Estimated by a model fitted to DFT

Within surrogate r2SCAN+rVV10, Fd-3m C(100) grown on Pnnm FeP2(101) is found to have an interface separation energy of 5.25 J m-2.
P4/mmm TiAl(101) grown on I41/amd HfSiO4(110) was studied in surrogate r2SCAN+rVV10 (remark: this method failed a lab check: work of separation), where its interface separation energy equals 1.31 J m-2.
Within surrogate r2SCAN+rVV10, P-3m1 La2O3(01-11) on P-3m1 SnSe2(0001) is found to have an interface separation energy of 0.47 J m-2.
P6/mmm SrPd5(11-21) grown on P63/mmc Ru(0001) was studied in surrogate r2SCAN+rVV10, where its interface separation energy equals 3.49 J m-2.
I4/mcm Ta2Ni(110) grown on P-3m1 Sc2C(01-11) was studied in surrogate r2SCAN+rVV10, where its interface separation energy equals 3.48 J m-2.
P4/mbm Nb3B2(110) grown on P42/nmc ZrO2(100) was studied in surrogate r2SCAN+rVV10 (remark: this method failed a lab check: work of separation), where its interface separation energy equals 2.16 J m-2.
Within surrogate r2SCAN+rVV10, Fddd Ag2SO4(001) grown on F-43m GaAs(110) is found to have an interface separation energy of 0.75 J m-2.
Within surrogate r2SCAN+rVV10, Al(111) on WSi2(110) (molybdenum disilicide structure) (remark: this method has passed no lab check, and failed one on pairs that react) is found to have a work of interfacial separation per unit area of 2.84 J m-2.
Within surrogate r2SCAN+rVV10, R-3m CaUO4(01-12) grown on P-3m1 Ge2Sb2Te5(0001) is found to have an interface separation energy of 0.25 J m-2.
Within surrogate r2SCAN+rVV10, Im-3m Mo(110) grown on Pm-3m TlCl(100) (remark: this method failed a lab check: work of separation) is found to have an interface separation energy of 0.61 J m-2.
Fm-3m Cu(100) grown on I4/mcm CuAl2(211) was studied in surrogate r2SCAN+rVV10, where its interface separation energy equals 3.18 J m-2.
Cmc21 Bi2GeO5(100) grown on Fm-3m AgCl(100) was studied in surrogate r2SCAN+rVV10, where its interface separation energy equals 0.74 J m-2.
Within surrogate r2SCAN+rVV10, P63/mmc Ti2GaC(0001) on R-3c LaAlO3(0001) (remark: this method failed a lab check: work of separation) is found to have an interface separation energy of 2.02 J m-2.
Within surrogate r2SCAN+rVV10, P63/mmc Re(10-11) grown on P63/mmc V2AlC(0001) is found to have an interface separation energy of 6.42 J m-2.
Within surrogate r2SCAN+rVV10, Pm-3m LaSn3(110) on Pnma SrNbO3(100) is found to have an interface separation energy of 1.27 J m-2.
Within surrogate r2SCAN+rVV10, Fdd2 Ba3P4(010) grown on Amm2 BaTiO3(010) is found to have an interface separation energy of 1.07 J m-2.
Within surrogate r2SCAN+rVV10, Fd-3m Ge(110) on Fd-3m Si(100) is found to have an interface separation energy of 2.4 J m-2.
P4/mmm MnAl(001) grown on P4/mbm YB4(001) was studied in surrogate r2SCAN+rVV10, where its interface separation energy equals 4.21 J m-2.
Pnnm NiSb2(010) grown on P42/m PdS(110) was studied in surrogate r2SCAN+rVV10 (remark: this method failed a lab check: work of separation), where its interface separation energy equals 1.04 J m-2.
Within surrogate r2SCAN+rVV10, P42/mnm MgSb2O6(001) grown on P42/mnm CoF2(110) is found to have an interface separation energy of 1.46 J m-2.
P63/mmc MoS2(0001) grown on R-3m Al4C3(0001) was studied in surrogate r2SCAN+rVV10, where its interface separation energy equals 0.66 J m-2.
I-4 Ni3P(110) on Pm-3n Mo3Ga(110) was studied in surrogate r2SCAN+rVV10, where its interface separation energy equals 4.37 J m-2.
Fm-3m TiC(100) grown on Fm-3m La(111) was studied in surrogate r2SCAN+rVV10, where its interface separation energy equals 2.44 J m-2.
C2/m NbTe2(20-1) grown on Fm-3m HfN(100) was studied in surrogate r2SCAN+rVV10, where its interface separation energy equals 1.55 J m-2.